Properties predicted by machine learning for known or invented materials:

Compound, Space group, Case, Method, Formation energy E_f [eV]
Pd3Bi2S2, #12, "neutral Pd-site vacancy, Pd-rich", ML-r²SCAN, 0.84